Q: What does ML-DFT (r2SCAN) give for melt-quenched amorphous Al23.2Si9.5Y5.3O61.9 (remark: a learned potential made the glass)?
A: The predicted gap with tail states is 4.41 eV.

Task: estimate the ML-hybrid DFT (HSE06) result for amorphous Si50Sc28La14Al8 oxide (remark: a learned potential made the glass).
Answer: predicted gap with tail states 5.68 eV

Q: What does ML-DFT (r2SCAN) give for amorphous Si63Mg37 oxide (remark: a learned potential made the glass)?
A: The predicted gap with tail states is 4.35 eV.

Task: estimate the ML-hybrid DFT (HSE06) result for melt-quenched amorphous Si25.1Mg12.4O62.5 (remark: a learned potential made the glass).
Answer: predicted gap with tail states 5.51 eV

Q: What does ML-DFT (r2SCAN) give for melt-quenched amorphous Si20.4Ta10.2Al1.3O68.2 (remark: a learned potential made the glass)?
A: The predicted gap with tail states is 3.99 eV.

Q: What does ML-DFT (r2SCAN) give for melt-quenched amorphous Sc20.8Al10.8Si6.9O61.4 (remark: a learned potential made the glass)?
A: The predicted gap with tail states is 4.21 eV.

Q: What does ML-r2SCAN+D3 give for melt-quenched amorphous AsSbSeS (atomic ratio As:Sb:Se:S = 35:16:4:45) (remark: a learned potential made the glass)?
A: The predicted gap without tail states is 1.77 eV.

Q: What does ML-DFT (r2SCAN) give for melt-quenched amorphous Si27Al3.8La3.8O65.4 (remark: a learned potential made the glass)?
A: The predicted gap with tail states is 4.47 eV.

Q: What does ML-r2SCAN+D3 give for melt-quenched amorphous AsSbTeSe (atomic ratio As:Sb:Te:Se = 49:11:12:28) (remark: a learned potential made the glass)?
A: The predicted gap without tail states is 1.31 eV.

Q: What does ML-hybrid DFT (HSE06) give for amorphous Si82Sc13Y5 oxide (remark: a learned potential made the glass)?
A: The predicted gap with tail states is 5.91 eV.

Q: What does ML-r2SCAN+D3 give for amorphous Ga20As23Te39Se18 (remark: a learned potential made the glass)?
A: The predicted gap without tail states is 1.20 eV.

Q: What does ML-r2SCAN+D3 give for melt-quenched amorphous GaSbSe (atomic ratio Ga:Sb:Se = 7:20:73) (remark: a learned potential made the glass)?
A: The predicted gap without tail states is 1.06 eV.

Task: estimate the ML-hybrid DFT (HSE06) result for melt-quenched amorphous GeSiTeS (atomic ratio Ge:Si:Te:S = 35:22:37:6) (remark: a learned potential made the glass).
Answer: predicted gap without tail states 1.48 eV

Task: estimate the ML-hybrid DFT (HSE06) result for melt-quenched amorphous SiTeSe (atomic ratio Si:Te:Se = 6:22:72) (remark: a learned potential made the glass).
Answer: predicted gap without tail states 1.80 eV

Q: What does ML-hybrid DFT (HSE06) give for melt-quenched amorphous SbS (atomic ratio Sb:S = 27:73) (remark: a learned potential made the glass)?
A: The predicted gap without tail states is 1.93 eV.

Q: What does ML-DFT (r2SCAN) give for melt-quenched amorphous Si22.9Sr10.2Sc6.3O50.9N9.7 (remark: a learned potential made the glass)?
A: The predicted gap with tail states is 3.58 eV.

Task: estimate the ML-hybrid DFT (HSE06) result for melt-quenched amorphous BiGeSe (atomic ratio Bi:Ge:Se = 25:32:43) (remark: a learned potential made the glass).
Answer: predicted gap without tail states 1.61 eV

Task: estimate the ML-DFT (r2SCAN) result for melt-quenched amorphous Mg27.7Si18.5O32.3N21.5 (remark: a learned potential made the glass).
Answer: predicted gap with tail states 2.94 eV

Task: estimate the ML-DFT (r2SCAN) result for melt-quenched amorphous Si29.1Sr11.9O36.6N22.4 (remark: a learned potential made the glass).
Answer: predicted gap with tail states 3.29 eV

Q: What does ML-r2SCAN+D3 give for melt-quenched amorphous SiAsTeSe (atomic ratio Si:As:Te:Se = 13:30:6:51) (remark: a learned potential made the glass)?
A: The predicted gap without tail states is 1.78 eV.

Task: estimate the ML-r2SCAN+D3 result for amorphous Ge13As12S39Se36 (remark: a learned potential made the glass).
Answer: predicted gap without tail states 2.03 eV

Task: estimate the ML-DFT (r2SCAN) result for melt-quenched amorphous Y16.5Si16.5Ta4.5O49.4N13.1 (remark: a learned potential made the glass).
Answer: predicted gap with tail states 3.34 eV

Task: estimate the ML-r2SCAN+D3 result for melt-quenched amorphous GeSiSe (atomic ratio Ge:Si:Se = 31:11:58) (remark: a learned potential made the glass).
Answer: predicted gap without tail states 1.78 eV

Q: What does ML-DFT (r2SCAN) give for melt-quenched amorphous Si26.5Al13O36.3N24.2 (remark: a learned potential made the glass)?
A: The predicted gap with tail states is 3.60 eV.

Task: estimate the ML-r2SCAN+D3 result for amorphous Ge17Ga6Se34Te43 (remark: a learned potential made the glass).
Answer: predicted gap without tail states 1.15 eV

Task: estimate the ML-DFT (r2SCAN) result for amorphous Si52Al33Y15 oxynitride with 31% N (remark: a learned potential made the glass).
Answer: predicted gap with tail states 3.55 eV

Q: What does ML-hybrid DFT (HSE06) give for melt-quenched amorphous Si28.7Mg8.6O56.5N6.3 (remark: a learned potential made the glass)?
A: The predicted gap with tail states is 4.88 eV.

Task: estimate the ML-hybrid DFT (HSE06) result for amorphous Ti47Ge42La11 oxynitride with 8% N (remark: a learned potential made the glass).
Answer: predicted gap with tail states 3.85 eV

Q: What does ML-hybrid DFT (HSE06) give for melt-quenched amorphous GaSiAsSeS (atomic ratio Ga:Si:As:Se:S = 29:9:19:34:9) (remark: a learned potential made the glass)?
A: The predicted gap without tail states is 2.38 eV.

Task: estimate the ML-hybrid DFT (HSE06) result for melt-quenched amorphous GaSiTeSe (atomic ratio Ga:Si:Te:Se = 17:9:25:49) (remark: a learned potential made the glass).
Answer: predicted gap without tail states 1.75 eV

Q: What does ML-hybrid DFT (HSE06) give for melt-quenched amorphous SiAsTe (atomic ratio Si:As:Te = 36:15:49) (remark: a learned potential made the glass)?
A: The predicted gap without tail states is 1.71 eV.

Q: What does ML-hybrid DFT (HSE06) give for melt-quenched amorphous Al16.6Si15.6Ta2.5Mg1.4O63.8 (remark: a learned potential made the glass)?
A: The predicted gap with tail states is 5.38 eV.